Estimates, from a fitted model

For each compound: ML-estimated fundamental band gap [eV]; ML-estimated bulk modulus B [GPa]
C1 O11 Rb1 Sr4 V2 3.35, 61
Cs₁.₉₄K₀.₀₆AgSbBr₆ (Fm3̄m) 2.17, 22.9
Si6 Zn1 0.83, 92
Hg₀.₀₆Cd₀.₉₄In₂S₄ (Fd3̄m) 2.24, 78
Cl3 N1 O2 Pd1 (C2/c) 2.19, 11.6
Cl6 O13 Sr4 Ti6 3.38, 67
InCl3 5.10, 13.4
TePb₂O₀.₀₄Se₀.₉₆ 0.26, 46.0